Formula	Space group	Case	Theory	Remark	Result
ZnSc3Ga3O10	P2/m	-	ML-r2SCAN	-	hole eff. mass 3.13 m_e
Ag3Ge5As6	I-43m, no. 217	(211) face	ML-r2SCAN	-	surface energy γ 0.75 J m-2
NiPt6Sb	P4/mmm	-	ML-r2SCAN	-	ħω_p 3.12 eV
bilayer of TaNi2Te3	-	-	ML-r²SCAN+rVV10	this method failed a lab check	work of adhesion 0.354 J m-2
a-Ti0.79B0.21O1.355N0.36	-	-	ML-r²SCAN+rVV10	a learned potential made the glass	density ρ 3.71 g/cc
CH10AlFN2O6P2	Cmcm	S on F's site	ML-r²SCAN+rVV10 with HSE06 band edges	further charges may be stable	acceptor ionization energy (0/−) 3.71 eV
RbGa3F8	P-1, no. 2	(100) face, from the bulk band edges	ML-r2SCAN	-	ionization potential (IP) 6.90 eV
Hf5Si3/Ga2AsSb(001) interface	-	-	ML-r2SCAN	-	interface energy per unit area 0.42 J m-2